## FrCu3SeS in P3m1, neutral S vacancy, S-rich
ML-r2SCAN+rVV10 results
E_f: 3.24 eV

## KMo5SeS9 in Fm-3m, No. 225, neutral S vacancy, S-rich
ML-DFT (r2SCAN) results
E_f: 2.82 eV

## Ba4Ga2HfTeO12 in C2/m, No. 12, neutral O vacancy, O-rich
ML-DFT (r2SCAN) results
E_f: 2.92 eV

## Er4Si7 in C2/m, No. 12, neutral Si vacancy, Si-rich
ML-DFT (r2SCAN) results
E_f: 0.24 eV

## RbSr4Ba3Bi4Hf4O24 in P-43m, No. 215, neutral O vacancy, O-rich
ML-DFT (r2SCAN) results
E_f: 1.61 eV

## SnIr2Te6 in C2/m, No. 12, neutral Sn vacancy, Sn-rich
ML-DFT (r2SCAN) results
E_f: 1.65 eV

## Ca2LaAgSe4 in P2/m, No. 10, neutral Ag vacancy, Ag-rich
ML-r2SCAN+rVV10 results
E_f: 0.57 eV

## Sc3PN in Cmcm, No. 63, neutral N vacancy, N-rich
ML-DFT (r2SCAN) results
E_f: 4.75 eV